| formula | symmetry | case | method | result |
|---|---|---|---|---|
| Ag3Sb on top of Si(111) | - | - | ML-r2SCAN | interfacial energy 0.56 J/m² |
| BaCaGe | Pnma | Ca and Ba on each other's sites, charge: 0 | ML-r2SCAN | antisite pair formation energy (nearby sites) 0.42 eV |